| Compound | Symmetry | Case | Functional | Remark | Result |
|---|---|---|---|---|---|
| (100) ordered ZrSn0.125Si0.875O4 surface | I-4 | - | ML-DFT (r2SCAN) | - | surface energy γ 1.3 J m⁻² |
| Ca2Si(011) [Pnma]/SnF2(110) [Fm-3m] heterojunction | - | - | ML-r²SCAN+rVV10 with HSE06 band edges | - | valence band lineup (film measured from the substrate) 2.8 eV |
| (010) Fe3Ni2Pt surface | Cmmm | - | ML-DFT (r2SCAN) | - | work function 4.6 eV |
| Sr2Si (distrontium silicide) | Pnma | Hf-on-Sr substitution (Hf_Sr), growth conditions giving the lowest defect formation energy | ML-r²SCAN with HSE06 band edges | further charges may be stable | energy of defect formation with the Fermi level at the gap centre 1.0 eV |
| La solute in Ta at 850 K | - | - | ML-DFT (r2SCAN) | - | grain boundary segregation free energy -1.3 eV |
| non-crystalline Ge36As12Se20S32 | - | - | ML-r²SCAN+rVV10 | a learned potential made the glass | Young's modulus 26 GPa |
| ScPt3 on diamond(110) | - | - | ML-DFT (r2SCAN) | - | interfacial energy 4.4 J m⁻² |
| non-crystalline Ga12Ge10Se78 | - | - | ML-r²SCAN+rVV10 | a learned potential made the glass | Young's modulus 17 GPa |